Properties predicted by machine learning.

an AgAlS4Zn2(0 0 1) slab [P-42m] was studied in ML-r2SCAN+rVV10, where its ionization potential equals 5.55 eV.

Within ML-r2SCAN, an Al2KPS2(1 1 -1) slab [P1] is found to have an ionization potential of 5.00 eV.

an AtCaH(0 0 1) slab [P4/nmm] was studied in ML-r2SCAN+rVV10, where its ionization potential equals 6.34 eV.

a MgO4SnZn(2 0 1) slab [P4122] was studied in ML-r2SCAN+rVV10, where its ionization potential equals 6.06 eV.

Within ML-r2SCAN+rVV10, a LiLuO4Pb(0 0 1) slab [P4322] is found to have an ionization potential of 5.90 eV.

Within ML-r2SCAN, the (221) surface of Al2MoO5 [Pnnm] is found to have an ionization potential of 5.41 eV.

The (111) surface of Rb2C2S4 [Pbam] was studied in ML-r2SCAN, where its ionization potential equals 4.72 eV.

Within ML-r2SCAN, a BeO4SiZn(11-20) slab [R-3] is found to have an ionization potential of 7.20 eV.

a BeHg3O20Zr8(10-11) slab [R32] was studied in ML-r2SCAN, where its ionization potential equals 6.65 eV.

Within ML-r2SCAN, a MgO3Zr(0 1 1) slab [P-1] is found to have an ionization potential of 6.77 eV.

The (101) surface of Na2BaSiO4 [I-42m] was studied in ML-r2SCAN, where its ionization potential equals 3.84 eV.

a CsInSe4(0 0 1) slab [P4/nbm] was studied in ML-r2SCAN, where its ionization potential equals 2.14 eV.

Within ML-r2SCAN+rVV10, the (210) surface of Sr6HfO8 [Fm-3m] is found to have an ionization potential of 3.72 eV.

a FK(10-10) slab [P63mc] was studied in ML-r2SCAN+rVV10, where its ionization potential equals 6.02 eV.

a HfO3Sn(0001) slab [R-3] was studied in ML-r2SCAN, where its ionization potential equals 5.26 eV.

a CoCuMgO3(1 1 0) slab [C2] was studied in ML-r2SCAN+U, where its ionization potential equals 4.83 eV.